Machine-learning estimates, not calculations

beta-Si3N4 in P63/m, S on N's site next to a vacancy of Si by ML-HSE06 -> pair binding energy (S_N(+1) + v_Si(0) → S_N–v_Si(+1)) 3.53 eV